Within ML-r2SCAN with HSE06's shift, amorphous Zr39Si33Hf28 oxide (remark: a learned potential made the glass; this method failed a lab check) is found to have an estimated Tauc gap of 5.5 eV.

amorphous Ge67Si8Ag16Te9 was studied in ML-r2SCAN with HSE06's shift (remark: a learned potential made the glass; this method failed a lab check), where its estimated Tauc gap equals 0.3 eV.

Within ML-r2SCAN with HSE06's shift, amorphous Ge24Se28Te48 (remark: a learned potential made the glass; this method failed a lab check) is found to have an estimated Tauc gap of 0.9 eV.

Within ML-r2SCAN with HSE06's shift, amorphous Y53Na47 oxide (remark: a learned potential made the glass; this method failed a lab check) is found to have an estimated Tauc gap of 4.4 eV.

Within ML-r2SCAN with HSE06's shift, non-crystalline Nb₀.₈₅La₀.₁₅O₂.₃₅ (remark: a learned potential made the glass; this method failed a lab check) is found to have an estimated Tauc gap of 4.2 eV.

Within ML-r2SCAN with HSE06's shift, amorphous Ag12Sn6Ge82 (remark: a learned potential made the glass; this method failed a lab check) is found to have an estimated Tauc gap of 0.3 eV.

non-crystalline Al₃₈Sb₆₂ was studied in ML-r2SCAN with HSE06's shift (remark: a learned potential made the glass; this method failed a lab check), where its estimated Tauc gap equals 1.1 eV.

Within ML-r2SCAN with HSE06's shift, non-crystalline Al₀.₇₁Si₀.₂₆Ta₀.₀₃OxNy (N/(N+O) = 0.25) (remark: a learned potential made the glass; this method failed a lab check) is found to have an estimated Tauc gap of 5.0 eV.

amorphous Si82Pd18 oxide was studied in ML-r2SCAN with HSE06's shift (remark: a learned potential made the glass; this method failed a lab check), where its estimated Tauc gap equals 4.5 eV.

Within ML-r2SCAN with HSE06's shift, non-crystalline Ga₀.₅₁Zn₀.₃₇W₀.₁₂O₁.₄₉₅ (remark: a learned potential made the glass; this method failed a lab check) is found to have an estimated Tauc gap of 3.7 eV.

Within ML-r2SCAN with HSE06's shift, non-crystalline Ge₁₄S₇Se₇₉ (remark: a learned potential made the glass; this method failed a lab check) is found to have an estimated Tauc gap of 1.7 eV.

Within ML-r2SCAN with HSE06's shift, non-crystalline Al₀.₆₅Hf₀.₂₂Si₀.₁₃OxNy (N/(N+O) = 0.3) (remark: a learned potential made the glass; this method failed a lab check) is found to have an estimated Tauc gap of 4.5 eV.

non-crystalline Nb₀.₅₈Si₀.₄₂O₂.₂₉ was studied in ML-r2SCAN with HSE06's shift (remark: a learned potential made the glass; this method failed a lab check), where its estimated Tauc gap equals 4.5 eV.

amorphous N61Se39 oxide was studied in ML-r2SCAN with HSE06's shift (remark: a learned potential made the glass; this method failed a lab check), where its estimated Tauc gap equals 4.3 eV.

Within ML-r2SCAN with HSE06's shift, non-crystalline Nb₄₃Te₅₇ (remark: a learned potential made the glass; this method failed a lab check) is found to have an estimated Tauc gap of 1.5 eV.

Within ML-r2SCAN with HSE06's shift, non-crystalline Al₀.₄₃Hf₀.₄₂Zr₀.₁₅O₁.₇₈₅ (remark: a learned potential made the glass; this method failed a lab check) is found to have an estimated Tauc gap of 5.5 eV.